# A fitted model's guesses for materials that may not exist

* La₃GaCuHg₂Se₉ (P3̄m1): ML-HSE predicted energy band gap 0.00 eV
* RbLa2KS4 (Cmcm): ML-HSE predicted energy band gap 2.94 eV